Estimated by a model fitted to DFT

1. HfO2 (space group Pca21), substitutional Y on the Hf site directly beside substitutional Te on the O site: ML-predicted HSE06 binding energy of the complex formed via Te_O(+4) + Y_Hf(-1) → Te_O–Y_Hf(+3) 1.08 eV